Properties predicted by machine learning for materials that may not exist.

Within ML-HSEsol, Si$_6$PH$_3$ [Cmc2$_1$, No. 36] (remark: without LO-TO splitting) is found to have a top zone-centre optical mode of 1742 1/cm.
Within ML-r2SCAN, the (110) surface plane of VFeAu [P4/nmm, No. 129] is found to have a workfunction of 4.67 eV.